# Properties predicted by machine learning for known or invented materials (not calculations)

Within ML-r2SCAN+U and HSE06, Ca4V4O11 (Pm) is found to have an elastic stiffness C13 of 106 GPa. Within ML-r2SCAN, Ni7RuRh2Au14 (P1) is found to have a worst-axis ρ0λ of 21 ×10⁻¹⁶ Ω m². Within ML-r2SCAN and HSE06, Sm3MnGaS7 (P63) is found to have a maximum longitudinal piezoelectric voltage coefficient g33* of 141 mV m/N. Within ML-r2SCAN+U, FeScMoO6 (R3) is found to have a total magnetic moment per atom of 0.00 μB per atom. Ba2MnTe3F2 (Pnma) was studied in ML-r2SCAN shifted to the HSE06 gap, where its refractive index n in the crystallographic c direction at λ = 589 nm equals 2.3. Within ML-r2SCAN, EuBe2P2 (I4/mmm) is found to have a maximum spin moment within an atomic sphere of 6.8 μB. Na2LiInPb3Br12 (P21) was studied in ML-r2SCAN shifted to the HSE06 gap + spin-orbit coupling, where its estimated absorption onset energy minus bandgap equals 0.11 eV. Rb4La2S5 (P-1) was studied in ML-r2SCAN+rVV10 shifted to the HSE06 gap, where its estimated absorption onset energy minus bandgap equals 0.18 eV. BaLaMg2Pt (P4/mmm) was studied in ML-r2SCAN, where its absorptive part of the interband relative permittivity at 0.5 eV equals 33. Within ML-r2SCAN+rVV10, copper (001)/β-gallia-type gallium oxide (100) (remark: this method failed a lab check) is found to have an adhesion energy Wad (capped at twice the metal's surface energy) of 0.9 J/m2. Y6IrZn5 (Cmmm) was studied in ML-r2SCAN, where its cohesive energy with SOC equals 3.7 eV atom⁻¹. Within ML-r2SCAN, HfZrZn (P4/mmm) is found to have a formation energy with SOC of -0.2 eV atom⁻¹. Within ML-r2SCAN, CaY2Rh3(221) (P4/mmm) is found to have an isotropic part of the surface stress tensor (positive for tension) of 1.4 N/m. Within ML-HSE06, the O_P defect in GaAlP2 (R3m) (remark: further charges may be stable) is found to have an Ec − ε(+1/0) of 0.8 eV. In3CuMo4Ru8 (Pmma) was studied in ML-PBEsol, where its total magnetic moment per atom equals 0.00 μB per atom. La2CoCrC3 (Cm) was studied in ML-r2SCAN, where its optical reflectivity R at 550 nm equals 47 %. Within ML-r2SCAN, Pd5Ag (P4/mmm) is found to have an absorptive part of the interband relative permittivity at 1.25 eV of 31. Within ML-r2SCAN, amorphous Co–Nb–P (58 at.% Co, 19 at.% Nb and 23 at.% P) (remark: a learned potential made the glass) is found to have a mean bond length of 2.57 angstrom. Within ML-r2SCAN+rVV10, Rb3AuTe2 (R-3c) is found to have an equivalent Debye temperature for the first phonon frequency moment of 140 K. RbGdVTe5 (Pmma) was studied in ML-r2SCAN+rVV10, where its elastic stiffness C33 equals 51 GPa. Within ML-r2SCAN+rVV10, CuZn (110)/molybdenum disilicide (110) (remark: this method failed a lab check) is found to have an adhesion energy Wad (capped at twice the metal's surface energy) of 3.0 J/m2. SrCdPu2O8 (Cmmm) was studied in ML-r2SCAN, where its total magnetic moment per atom equals 0.29 μB per atom. Li2Mg3SnP4 (Pmn21) was studied in ML-r2SCAN, where its thin-film piezo coefficient e31f (max.) equals 0.30 C/m². Within ML-r2SCAN, TlGaH2PO4F3 (C2/c) is found to have a transverse wave speed cT of 1.9 km s⁻¹.